Estimated by a model fitted to DFT

Calculations on the nearest-neighbour pair of Ca at a site normally held by Ga and substitutional Be on the In site in InGaZnO4 in P2/m (an ordered alloy) with surrogate HSE06 yield a binding energy (positive if they attract) (Be_In(0) + Ca_Ga(0) → Be_In–Ca_Ga(0)) of 1.08 eV.

Calculations on the nearest-neighbour pair of Ti substituting for Si and an extra Cr atom between lattice sites in 3C-SiC with ML-predicted HSE06 yield an energy released by the reaction Ti_Si(0) + Cr_i(+3) → Ti_Si–Cr_i(+3) of 0.46 eV.

Calculations on a Cd atom occupying an In site paired with Ga substituting for P in zinc-blende InP with ML-predicted HSE06 yield a binding energy (positive if they attract) (Fermi level at mid-gap) of 0.62 eV.

Calculations on Nb on In's site next to S on O's site in bixbyite In2O3 in Ia-3 with ML-estimated HSE06 yield a fixed-charge binding energy for Nb_In(+2) + S_O(0) → Nb_In–S_O(+2) of -0.07 eV.

Calculations on As occupying one Si site and the K_i defect on neighbouring sites in zinc-blende SiGe in F-43m (an ordered alloy) with ML-estimated HSE06 yield a stabilization energy of the pair in As_Si(+1) + K_i(+1) → As_Si–K_i(+2) of -0.3 eV.

Calculations on C on Si's site next to Ca on Si's site in α-quartz SiO2 in P3221 with ML-HSE06 yield a pair binding energy for a Fermi level at the conduction band's bottom of 0.8 eV.

Calculations on Ti occupying one Si site and the In-on-Si substitution on neighbouring sites in silicon with estimated HSE06 yield a binding energy for all-neutral constituents of 0.4 eV.

With ML-estimated HSE06, we obtain for the 1NN complex of the P-on-O substitution with Cu substituting for Ga in β-Ga2O3 a binding energy (Fermi level at mid-gap) of 2.93 eV.

With ML-predicted HSE06, we obtain for a complex of Al at a site normally held by Cu and an empty Cu lattice site at nearest-neighbour separation in Cu2O in Pn-3m a neutral binding energy of 1.64 eV.

With ML-HSE06, we obtain for rhenium at a magnesium site beside a Ga_Mg substitution in B1 MgO a binding energy associated with Ga_Mg(-1) + Re_Mg(-1) → Ga_Mg–Re_Mg(-2) of 0.37 eV.

Calculations on the nearest-neighbour configuration of C occupying one La site and a single N atom replacing O in hexagonal La2O3 in P-3m1 with ML-predicted HSE06 yield a complex binding energy, C_La(-3) + N_O(-1) → C_La–N_O(-4) of 0.46 eV.

With surrogate HSE06, we obtain for the F_O-N_i complex in litharge-type SnO a binding energy of the pair in charge state 0 of 0.57 eV.

With ML-estimated HSE06, we obtain for the Ge_Al substitutional defect with one O atom in an interstitial position as its nearest neighbour in wurtzite AlN in P63mc a charge-conserving binding energy for Ge_Al(-1) + O_i(-2) → Ge_Al–O_i(-3) of -0.11 eV.

Calculations on the Bi_Ge-Co_i pair in diamond-cubic Ge in Fd-3m with surrogate HSE06 yield a neutral-state association energy of -0.09 eV.

With estimated HSE06, we obtain for In on Zr's site next to interstitial H in monoclinic ZrO2 a binding energy (positive if they attract) (Fermi level at the host's own trapped hole's level) of 0.01 eV.

Calculations on Ge on the Al sublattice paired with an interstitial Al atom at nearest-neighbour distance in corundum (Al2O3) with ML-predicted HSE06 yield a binding energy of the neutral pair of 5.71 eV.

Calculations on N occupying one O site next to N occupying one O site in monoclinic HfO2 with ML-HSE06 yield a complex binding energy, N_O(0) + N_O(+2) → N_O–N_O(+2) of 3.17 eV.

With ML-predicted HSE06, we obtain for a Si_N substitution next to yttrium substituting for gallium in wurtzite GaN in P63mc a binding energy for Si_N(+1) + Y_Ga(0) → Si_N–Y_Ga(+1) of 0.03 eV.

Calculations on C substituting for O paired with one S atom in place of a host O atom at nearest-neighbour distance in alpha-quartz GeO2 in P3121 with ML-estimated HSE06 yield a binding energy (positive if they attract) (Fermi level at mid-gap) of 1.04 eV.

Calculations on Si on B's site next to Zr on B's site in hexagonal BN with estimated HSE06 yield a binding energy associated with Si_B(-1) + Zr_B(-1) → Si_B–Zr_B(-2) of 0.81 eV.

Calculations on a vacant Al site adjacent to an extra As atom between lattice sites in zinc-blende AlAs in F-43m with ML-predicted HSE06 yield a binding energy (positive if they attract) (v_Al(-2) + As_i(0) → v_Al–As_i(-2)) of 2.23 eV.

With ML-predicted HSE06, we obtain for substitutional Zn on the Hf sublattice beside a Ga atom occupying a Zr site in HfZrO4 in Pc (an ordered alloy) a E_B (neutral) of 0.91 eV.

Calculations on the Be_i defect and Be substituting for Si side by side in β-Si3N4 with estimated HSE06 yield a Fermi-level-dependent binding energy at the valence band's top of 2.02 eV.

Calculations on a nearest-neighbor pair of a Li atom at an interstitial site and substitutional Ca on the Sr sublattice in tetragonal SrTiO3 with ML-predicted HSE06 yield a binding energy at E_F = the host's own trapped hole's level of -0.04 eV.

With ML-HSE06, we obtain for a complex of As substituting for W and Ta on the W site in bulk 2H-WS2 a reaction energy gain for As_W(-1) + Ta_W(-1) → As_W–Ta_W(-2) of -0.51 eV.

Calculations on Ta on the Y sublattice immediately neighbouring the O monovacancy in C-type Y2O3 with ML-estimated HSE06 yield an energy lowering upon pairing, Ta_Y(+2) + v_O(0) → Ta_Y–v_O(+2) of 0.44 eV.

Calculations on Ga on the Zn site paired with Sn on the Zn site in wurtzite ZnO with surrogate HSE06 yield a pair binding energy at total charge +2 of -0.49 eV.

Calculations on Si on the Ti sublattice directly beside one P atom in place of a host Ti atom in anatase (TiO2) with ML-HSE06 yield a neutral-state association energy of 0.37 eV.

With surrogate HSE06, we obtain for the Te_C-Zn_C complex in diamond a fixed-charge binding energy (q = +1) of 4.14 eV.

Calculations on the C_O-Te_O pair in rutile SnO2 in P42/mnm with ML-HSE06 yield a binding energy (Fermi level at the valence band's top) of -3.46 eV.

Calculations on B on Si's site next to Zr on Si's site in sinoite (Si2N2O) with ML-estimated HSE06 yield a binding energy of the neutral pair of 0.53 eV.

Calculations on La on Sc's site next to N on O's site in bixbyite Sc2O3 with surrogate HSE06 yield a binding energy (positive if they attract) (La_Sc(0) + N_O(-1) → La_Sc–N_O(-1)) of 0.02 eV.